Surrogate-model predictions

α-Al2O3, one Li atom in an interstitial position next to substitutional Ti on the Al site by ML-estimated HSE06 (remark: shallow levels aren't counted) => transition level above valence band (+2/+1) 3.57 eV